Machine-learning estimates, not calculations

compound, theory, remark, work of separation [J/m²]
cubic LaPd3(110)/Pu2C3-type Y2C3(110) junction, ML-r2SCAN+rVV10, -, 3.17
tetragonal PdS(101)/half-Heusler YNiSb(110) junction, ML-r2SCAN+rVV10, -, 2.42
P42/mnm MgF2(101) on P63/mmc LiO(0001), ML-r2SCAN+rVV10, -, 0.38
cubic TaC(100)/cubic ScSb(100) junction, ML-r2SCAN+rVV10, -, 0.97
β-In2S3(001)/kesterite Cu2ZnSnS4(100) junction, ML-r2SCAN+rVV10, -, 0.3
fcc Ag(100)/tetragonal NbTe4(110) junction, ML-r2SCAN+rVV10, -, 0.88
orthorhombic Pt2Ge3(100)/monoclinic MnPS3(001) junction, ML-r2SCAN+rVV10, this method failed a lab check: work of separation, 0.85
cubic SrF2(110)/tetragonal SrHBr(001) junction, ML-r2SCAN+rVV10, -, 0.2